Estimated by a model fitted to DFT

compound, space group, system, theory, result
α-Al2O3, -, Li on Al's site next to Si on Al's site, ML-estimated HSE06, binding energy of the neutral pair 7.26 eV
wurtzite GaN, -, interstitial lithium beside an oxygen atom occupying a nitrogen site, ML-predicted HSE06, Fermi-level-dependent binding energy at the conduction band's bottom -0.33 eV
monoclinic Ga2O3, -, "extra, interstitial N atom beside I on the O site", ML-HSE06, binding energy for E_F pinned at mid-gap -0.54 eV
rutile GeO2, P42/mnm, Ca on the Ge site next to a Ge vacancy, ML-predicted HSE06, binding energy (attraction positive) for Ca_Ge(-2) + v_Ge(-3) → Ca_Ge–v_Ge(-5) -0.82 eV
hexagonal La2O3, -, "nearest-neighbor pair of an extra, interstitial N atom and substitutional F on the O sublattice", estimated HSE06, binding energy (positive if they attract) (F_O(0) + N_i(-1) → F_O–N_i(-1)) 0.66 eV
α-quartz SiO2, -, interstitial Li beside a Cu_i interstitial, estimated HSE06, binding energy (attraction positive) for Cu_i(-1) + Li_i(+1) → Cu_i–Li_i(0) 1.95 eV
zinc-blende GaAs, F-43m, single Ni atom replacing Ga and a single O atom replacing As on neighbouring sites, ML-HSE06, fixed-charge binding energy for Ni_Ga(-1) + O_As(-1) → Ni_Ga–O_As(-2) 0.24 eV
bulk hexagonal BN, -, 1NN complex of the Cd-on-B substitution with a single Zn atom replacing B, ML-predicted HSE06, E_B (neutral) 0.81 eV
anatase TiO2, -, "nearest-neighbor pair of an extra, interstitial chromium atom and magnesium on the titanium site", estimated HSE06, association energy for Mg_Ti(-2) + Cr_i(+3) → Mg_Ti–Cr_i(+1) 1.1 eV
3C-SiC, -, O occupying one C site and one Cl atom in an interstitial position side by side, ML-estimated HSE06, binding energy (positive if they attract) (Fermi level at the conduction band's bottom) 2.53 eV
bixbyite In2O3, Ia-3, one Be atom in place of a host In atom and Zn occupying one In site on neighbouring sites, ML-estimated HSE06, neutral-state association energy 1.09 eV
orthorhombic Si2N2O, -, Se occupying one O site and P substituting for N on neighbouring sites, estimated HSE06, binding energy for E_F pinned at the valence band's top 0.28 eV